crystal & space group & case & functional & remark & result \\
\hline
monolayer ZrSe3 on TaS2 & - & - & ML-r2SCAN+rVV10 with HSE06 band edges & this method failed a lab check & electron barrier 1.1 eV \\
ThTe$_2$ & Pnma, No. 62 & one thorium and one tellurium atom with their lattice sites swapped, charge: 0 & ML-r²SCAN & - & energy to exchange two nearby atoms 4.7 eV \\
(001) Sr$_4$Mg$_{15}$Ni$_2$Ag$_5$Pd$_6$ surface & Immm, No. 71 & - & ML-r²SCAN & - & work function 3.1 eV \\
(211) KSrNb$_2$Po$_6$ surface & Fm$\bar{3}$m, No. 225 & - & ML-r²SCAN & - & surface energy 0.2 J/m2 \\
Ge (110)–LaRh$_3$ interface & - & - & ML-r2SCAN with HSE06 band edges & this method failed a lab check & electron barrier 0.6 eV \\
Ag$_3$SbO$_4$ & C222$_1$, No. 20 & - & ML-HSE & - & electronic permittivity 4.9 \\
(0001) Ru$_3$Ni$_4$Cl$_3$ surface & R$\bar{3}$m, No. 166 & - & ML-r²SCAN & - & surface energy 0.0 J/m2 \\
(120) ordered Hf$_{0.5}$Ti$_{0.5}$O$_2$ surface & P2/c, No. 13 & from the bulk band edges & ML-HSE & - & ionization potential 8.3 eV \\
(001) Ca$_4$ZnO$_5$ surface & I4/m, No. 87 & from the bulk band edges & ML-r²SCAN & - & ionization potential 4.4 eV \\
Fr$_2$Cd$_2$O$_3$ & C2/m, No. 12 & - & ML-r²SCAN & - & shear modulus 14 GPa \\
MoSe$_2$ monolayer/a-Hf$_{0.7}$Sm$_{0.3}$O$_2$ interface & - & - & ML-r2SCAN with hybrid band edges & a learned potential made the glass; this method failed a lab check; 4f levels left out & electron barrier 2.3 eV \\
HgCdAt4 & P-4m2 & (211) surface & ML-r2SCAN+rVV10 & - & surface energy 0.2 J/m2 \\
R-3m Bi(01-12) on Cmcm ZrSi(111) & - & - & ML-r2SCAN+rVV10 & this method failed a lab check & work of separation 1.2 J/m² \\
RbScMg$_6$Se$_2$S$_6$ & R$\bar{3}$m, No. 166 & temperature: 300 & ML-r²SCAN & - & mean lattice thermal conductivity with one isotope of each element at 300 K by the Boltzmann equation in r2SCAN 8 W/(m K) \\
Sr$_6$Ag$_2$N & P4/mmm, No. 123 & - & ML-r²SCAN & - & estimated band gap 0.0 eV \\
Ti$_4$PdSi & P4/mcc, No. 124 & - & ML-r²SCAN & - & estimated band gap 0.0 eV \\
Au (100)/GaSe monolayer contact & - & - & ML-r2SCAN+rVV10 with HSE06 band edges & this method failed a lab check & electron barrier 1.0 eV \\
BaSnO3/CaZr0.75Ti0.25O3 on YScO3(001) & - & - & an ML model of a dielectric-dependent hybrid+SOC & this method failed a lab check & electron barrier from the first layer into the second 1.7 eV \\
glassy As$_{14}$Si$_6$Se$_{64}$Te$_{16}$ & - & - & an ML model of a learned potential & - & density 4.3 g/cm³ \\
In0.25Al0.75N/In0.0625Al0.8125Ga0.125N on GaN(0001) & - & - & ML-HSE06+SOC & this method failed a lab check & hole barrier from the first layer into the second 0.3 eV \\
crystalline Ti3TlN4 on an Al2O3 substrate, with 2 O/nm² at the interface & - & - & ML-r²SCAN & a learned potential made the glass & unrelaxed work of separation 2.5 J/m² \\
Hf$_2$Ta$_4$Al$_3$C$_3$ & C2/c, No. 15 & - & ML-r²SCAN & - & resistivity at 300 K 28 μΩ cm \\
a-SiO$_2$/a-HfO$_2$ (oxide layer: 75% Ta + 25% Bi) & - & - & ML-r²SCAN & a learned potential made the glass; this method failed a lab check; the HfO2 is largely crystalline & threshold shift -0.37 V \\
monolayer PtTe2 on Zn(10-10) & - & - & ML-r2SCAN+rVV10 & - & unrelaxed work of separation 0.5 J/m² \\